We used a machine-learned model to estimate what the named method would give for every value below; these are not calculations or measurements. Some random noise has been added.

We report the estimated HSE06 cumulative binding energy for the vacancy-centred Mg2Bi2V cluster in Ge (remark: all defects neutral) as 5.6 eV.
For reference, the estimated r²SCAN best-site segregation energy (interface minus semiconductor interior) for an interstitial nickel atom at the interface of silicon (001) with an overlayer of ZrVSi (relaxed from COD 9008332) (remark: an idealized interface) is about -1.1 eV.
Within the estimated r²SCAN approximation, the energy of segregation (dopant at the optimal interface site minus dopant in the semiconductor) for germanium on the Si sublattice at the buried interface of ditantalum boride-covered silicon (001) (remark: an idealized interface) takes the value about 0.1 eV.
According to estimated r²SCAN, the interface segregation energy (referenced to the dopant inside the semiconductor, negative if the best interface site attracts it) for interstitial iron sitting between the niobium pentoxide film and the silicon (001) surface (remark: an idealized interface; a learned potential made the glass) equals about -0.9 eV.
Using estimated HSE06, we find that the binding energy (isolated defects minus complex) for neutral defects for Al on Ge's site next to interstitial N in zinc-blende SiGe (F-43m, an ordered alloy) is 1.8 eV.
The estimated HSE06 functional places the binding energy of the complex for neutral defects (positive = bound) for Cl on Si's site next to interstitial Pt in diamond cubic Si (Fd-3m) at 2.5 eV.
The estimated HSE06 data give the neutral binding energy (referenced to the two isolated neutral defects, positive if pairing is favoured) for the product of an adsorbed lithium atom falling into a single S vacancy in 1L tungsten disulfide as about 1.29 eV.
Result for an interface between TaRh3 and silicon (110) containing the oxygen interstitial (remark: an idealized interface), estimated r²SCAN level, bulk-to-interface segregation energy: 0.2 eV.
The short answer is that the estimated r2SCAN+rVV10 work of adhesion (energy per area to part the interface into relaxed surfaces, leaving the impurity where the energy is lower) for silver (001) deposited over a sheet density of 8.0e14 oxygen atoms per cm² on W-ended tungsten carbide (0001) (remark: this method has passed no lab check, and failed one on pairs that react) is 0.98 J/m2.
Checked the estimated r²SCAN dopant segregation energy for an interface between barium monogermanide and silicon (001) containing the hafnium interstitial (remark: an idealized interface) and got about -1.2 eV.
[estimated r2SCAN+rVV10] The separation energy per unit area (after relaxation, impurity kept on the side that minimizes the energy) for Ta-ended Ta2AlC (0001) covered first with 10.9 chlorine atoms per square nanometre and then with lead (111) (remark: this method has passed no lab check, and failed one on pairs that react) is 0.7 J/m2.
The estimated HSE06 data give the neutral-pair binding energy (positive when the pair is more stable than its separate neutral parts) for the nearest-neighbour pair of tellurium occupying one Se site and the tantalum adatom in 1L molybdenum diselenide as 0.5 eV.
